Estimates for ideal, clean interfaces

When Pna21 CdP2(010) on C2/c BiVO4(010) is calculated with estimated r²SCAN+rVV10, the work of separation is 0.67 J/m².
We ran estimated r²SCAN+rVV10 on P6/mmm AlB2(0001) on Pm-3m CoGa(111) and found that its work of separation is 4.06 J/m².
When cubic LaCd (111) covered by tetragonal V₅Si₃ (110) is calculated with estimated r²SCAN+rVV10, the work of separation is 2.67 J/m².
When I4/mcm Mo2B(001) on I41md NbP(103) is calculated with estimated r²SCAN+rVV10, the work of separation is 4.29 J/m².
When orthorhombic InS (010) covered by tetragonal Pt₂Si (100) is calculated with estimated r²SCAN+rVV10 (remark: this method failed a lab check: work of separation), the work of separation is 1.45 J/m².
We ran estimated r²SCAN+rVV10 on cubic BeSe (111)A covered by cubic Cu (100) (remark: this method failed a lab check: work of separation) and found that its work of separation is 1.28 J/m².
When cubic BaSnO₃ (110) covered by cubic IrAs₃ (110) is calculated with estimated r²SCAN+rVV10, the work of separation is 1.76 J/m².
When hexagonal NbSi₂ (0001) covered by cubic Al (111) is calculated with estimated r²SCAN+rVV10, the work of separation is 3.01 J/m².
We ran estimated r²SCAN+rVV10 on orthorhombic AgCd₂GaS₄ (010) covered by cubic MgCu₂ (111) (remark: this method failed a lab check: work of separation) and found that its work of separation is 1.32 J/m².
We ran estimated r²SCAN+rVV10 on trigonal Ta₂C (0001) covered by trigonal TiTe₂ (0001) and found that its work of separation is 1.84 J/m².
When F-43m HoAuSn(110) on P213 RuGe(110) is calculated with estimated r²SCAN+rVV10, the work of separation is 2.88 J/m².
When P4/mmm Sr2Nb5O9(001) on C2/m As2Te3(100) is calculated with estimated r²SCAN+rVV10 (remark: this method failed a lab check: work of separation), the work of separation is 0.81 J/m².
We ran estimated r²SCAN+rVV10 on Pm-3n V3Si(100) on P4132 Nb3Al2C(100) and found that its work of separation is 4.17 J/m².
When Pbcn Mo2C(010) on I4/mcm Nb5Ge3(110) is calculated with estimated r²SCAN+rVV10, the work of separation is 4.83 J/m².
We ran estimated r²SCAN+rVV10 on tetragonal Pd₄Se (001) covered by tetragonal ZrS (001) and found that its work of separation is 2.5 J/m².
We ran estimated r²SCAN+rVV10 on orthorhombic SrZnO₂ (001) covered by hexagonal Ni₃N (10-11) (remark: this method failed a lab check: work of separation) and found that its work of separation is 1.92 J/m².